Estimated by a model fitted to DFT

Al2O3, Te_O + V_O complex, q = +1, corundum
functional: estimated HSE06
migration energy: 4.43 eV